Output of a DFT surrogate (not first-principles results).

[ML-HSE06] K₂CdGeSe₂S₂ (Fmm2): electronic contribution to the dielectric constant = 4.54
[ML-HSE06] bismuth gadolinium oxide (Bi₁₃Gd₃O₂₄) (C2): electronic contribution to the dielectric constant = 5.11
[ML-HSE06] Ca₁₅Ta₉Cu₂O₃₆F₈ (P2₁2₁2₁): electronic contribution to the dielectric constant = 3.47
[ML-HSE06, on the structure from r²SCAN+U] Mg₂Al₆ZnCo₄O₁₆ (R3̄m): electronic contribution to the dielectric constant = 3.37